Rough figures, taken from calculations and perturbed at random.

The E_m (3D) for interstitial Ta diffusion in elemental silicon (q = 0, unpaired electrons: 1) (remark: If the spin changes on the way, to 3 unpaired electrons, the barrier in r2SCAN could be as low as 2.43 eV; If the spin changes on the way, to 3 unpaired electrons, the barrier in HSE06 could be as low as 2.36 eV), according to approximate r2SCAN meta-GGA, is 3.1 eV.
Method: approximate r2SCAN meta-GGA; property: E_bind for (Lu_Hf–W_Hf)¹⁻ formed from Lu_Hf¹⁻ + W_Hf⁰ (> 0 is attractive); structure: Lu replacing Hf paired with W replacing Hf (Lu_Hf–W_Hf) in monoclinic hafnium dioxide; value: about -0.07 eV.
According to approximate r2SCAN meta-GGA, the minimum computed energy of the pair at 5.15 Å relative to the pair at its shortest separation (total charge +1) for F replacing O paired with Y replacing La (F_O–Y_La) in hexagonal lanthanum(III) oxide equals 0.1 eV.
Note that the approximate r2SCAN+rVV10 unrelaxed work of adhesion for 1L MoSe2/Fe(110) is about 1.45 J m-2.
Entry for interstitial Pt diffusion in zircon-type hafnium(IV) silicate (#141, q = +2): approximate r2SCAN meta-GGA migration energy barrier along the [0 0 1] direction = 1.03 eV.
Q: What is the approximate HSE06 hybrid DFT (0/2-) transition level above the valence band for Al replacing Si paired with Na at an interstitial site (Al_Si–Na_i) in alpha-quartz silicon(IV) oxide (#154) (remark: the host may rearrange around Al_Si–Na_i(-2); some electrons of Al_Si–Na_i(-2) may be the host's own)? A: about 7.33 eV.
The conduction band lineup (Sr0.5Pb0.5TiO3 measured from BaSnO3) that approximate dielectric-dependent hybrid+SOC assigns to a BaSnO3/SrxPb1−xTiO3 (x = 0.5) heterostructure on NdScO3(001) (remark: this method failed a lab check: barrier for electrons) is about 0.62 eV.
According to approximate r2SCAN with HSE06 band edges, the Φ_Bn for TaRh3 on c-BN(001) (remark: this method failed its lab check) equals about 2.7 eV.
Estimated valence band lineup (ZnSnSb2 measured from BN) for ZnSnSb2(110) deposited on zinc-blende BN(110) (approximate r2SCAN+rVV10 with HSE06 band edges): 2.71 eV.
For Pm-3m FeRh(110) on Im-3 IrP3(110) (remark: this method failed a lab check: a barrier's change between two metals on one substrate), we find the approximate r2SCAN+rVV10 with HSE06 band edges Φ_Bp to be -0.64 eV.
Approximate r2SCAN+rVV10 with HSE06 band edges puts the valence band lineup (GaAs measured from RuAl2) for GaAs(111)B deposited on RuAl2(001) at about -0.5 eV.
With the approximate r2SCAN meta-GGA functional, the vacancy formation energy E_f for diffusion of the Al_Pt-V_Pt complex in platinum works out to 1.1 eV.
What does approximate r2SCAN meta-GGA give for the (2-/4-) transition level above the valence band of C replacing Si paired with Mg replacing Si (C_Si–Mg_Si) in beta-trisilicon tetranitride (remark: some electrons of C_Si–Mg_Si(-4) may be the host's own; C_Si–Mg_Si(-4) may not be converged)? about 4.3 eV.
With the approximate r2SCAN meta-GGA functional, the substitutional impurity energy on the arsenic site in the second atomic plane of In0.5Al0.5As, referenced to the principal interface site for C replacing As at the interface between In0.5Al0.5As and the In0.5Ga0.5As(001) substrate (1.44 × 10¹⁴ atoms per square centimeter) works out to -0.03 eV.
